Surrogate-model predictions

crystal  theory  remark  work of separation [J/m²]
Cmcm YGe3(001) on I4/mmm Rb2HgO2(001)  ML-r2SCAN+rVV10  this method failed a lab check: work of separation  0.32
Pd (001) deposited on β-silicon nitride-structured Si3N4 (10−10)  ML-r2SCAN+rVV10  this method failed its lab check  2.58
TiAlN2 (110) [rock salt (100)] deposited on LaSeF (0001)  ML-r2SCAN+rVV10  this method failed a lab check: work of separation  0.97
Au (110) deposited on TaRu (110)  ML-r2SCAN+rVV10  -  3.48
CuBSe2 (110) deposited on Li2Se (111)  ML-r2SCAN+rVV10  -  0.3
VN (100) deposited on Sn (101)  ML-r2SCAN+rVV10  -  0.91
Pt2Ge3 (100) deposited on LuPO4 (100)  ML-r2SCAN+rVV10  this method failed a lab check: work of separation  0.77
Be (0001) deposited on WSi2 (101)  ML-r2SCAN+rVV10  this method has passed no lab check, and failed one on pairs that react  2.84
MgPd (110) deposited on Cs2P3 (001)  ML-r2SCAN+rVV10  this method failed a lab check: work of separation  0.33
Fm-3m NaCl(100) on Cmce Bi2TeO6(010)  ML-r2SCAN+rVV10  -  0.72
Cs2SnCl6 (100) deposited on Si2CN4 (100)  ML-r2SCAN+rVV10  -  0.21
Ir2Si (001) deposited on MgSe (100)  ML-r2SCAN+rVV10  this method failed a lab check: work of separation  1.17
WB2 (0001) deposited on rhombohedral Al2O3 (0001)  ML-r2SCAN+rVV10  this method failed a lab check: work of separation  1.73
Fd-3m Bi2Sn2O7(110) on Fm-3m Rb2TeCl6(100)  ML-r2SCAN+rVV10  -  0.21
t-HfO2 (101) deposited on FeAs2 (001)  ML-r2SCAN+rVV10  -  1.1
F-43m BP(111)B on Fdd2 PtF4(110)  ML-r2SCAN+rVV10  -  3.2
Zr3O (0001) deposited on SrSn (010)  ML-r2SCAN+rVV10  -  1.43
Ag (001) deposited on Mo2B (101)  ML-r2SCAN+rVV10  this method has passed no lab check, and failed one on pairs that react  2.81
SrZn2P2 (0001) deposited on BeS (111)A  ML-r2SCAN+rVV10  -  0.6
SrMg (110) deposited on Nb6C5 (11-1)  ML-r2SCAN+rVV10  -  2.28
Ba3SnO (111) deposited on Pt (111)  ML-r2SCAN+rVV10  -  3.15
hexagonal MoS2 (0001) deposited on PtF4 (100)  ML-r2SCAN+rVV10  -  0.51
Ru7B3 (11-20) deposited on Ir (110)  ML-r2SCAN+rVV10  -  5.51
NdMg2 (100) deposited on MgO (100)  ML-r2SCAN+rVV10  this method failed a lab check: work of separation  0.9